Values estimated by a neural network for possibly hypothetical materials.

Calculations on a-Hf-Sc-O-N (cation ratio Hf:Sc = 53:47, N/(N+O) = 0.35) with ML-r2SCAN+rVV10 (remark: a learned potential made the glass) yield a mass density ρm of 7.31 g cm⁻³.

Calculations on a-HfZrAlLaOx (Hf:Zr:Al:La = 45:23:17:15) with ML-r2SCAN+rVV10 (remark: a learned potential made the glass) yield a mass density ρm of 7.15 g cm⁻³.

With ML-r2SCAN+rVV10, we obtain for amorphous Hf86Ca14 oxide (remark: a learned potential made the glass) a mass density ρm of 8.68 g cm⁻³.

With ML-r2SCAN+rVV10, we obtain for a-TaMgOx (Ta:Mg = 67:33) (remark: a learned potential made the glass) a mass density ρm of 6.92 g cm⁻³.

Calculations on a-Bi–Se–S (25 at.% Bi, 36 at.% Se and 39 at.% S) with ML-r2SCAN+rVV10 (remark: a learned potential made the glass) yield a mass density ρm of 4.71 g cm⁻³.

Calculations on a-Si-Y-O-N (cation ratio Si:Y = 97:3, N/(N+O) = 0.5) with ML-r2SCAN+rVV10 (remark: a learned potential made the glass) yield a mass density ρm of 2.82 g cm⁻³.

Calculations on a-SnBaOx (Sn:Ba = 76:24) with ML-r2SCAN+rVV10 (remark: a learned potential made the glass) yield a mass density ρm of 6.10 g cm⁻³.

With ML-r2SCAN+rVV10, we obtain for a-Al-Ti-O-N (cation ratio Al:Ti = 91:9, N/(N+O) = 0.39) (remark: a learned potential made the glass) a mass density ρm of 3.20 g cm⁻³.

Calculations on amorphous Ge13Sb5Se48Te34 with ML-r2SCAN+rVV10 (remark: a learned potential made the glass) yield a mass density ρm of 4.91 g cm⁻³.

With ML-r2SCAN+rVV10, we obtain for a-Nb–Ge–Te–S (9 at.% Nb, 8 at.% Ge, 54 at.% Te and 29 at.% S) (remark: a learned potential made the glass) a mass density ρm of 4.74 g cm⁻³.

With ML-r2SCAN+rVV10, we obtain for amorphous Ta68Fe32 oxynitride with 46% N (remark: a learned potential made the glass) a mass density ρm of 8.30 g cm⁻³.

Calculations on a-ZrTaN (atomic ratio Zr:Ta:N = 40:20:40) with ML-r²SCAN (remark: a learned potential made the glass) yield a mass density ρm of 8.66 g cm⁻³.

With ML-r2SCAN+rVV10, we obtain for amorphous B60Mg26Hf7W7 oxide (remark: a learned potential made the glass) a mass density ρm of 3.52 g cm⁻³.

Calculations on amorphous Al79La21 oxide with ML-r2SCAN+rVV10 (remark: a learned potential made the glass) yield a mass density ρm of 4.01 g cm⁻³.

With ML-r²SCAN, we obtain for a-W–B (59 at.% W and 41 at.% B) (remark: a learned potential made the glass) a mass density ρm of 15.76 g cm⁻³.

With ML-r2SCAN+rVV10, we obtain for a-TeHfWOx (Te:Hf:W = 69:19:12) (remark: a learned potential made the glass) a mass density ρm of 6.17 g cm⁻³.